trigonal MgIrPd2 (P-3m1); ML-r²SCAN; permittivity at 633 nm (ε2) 20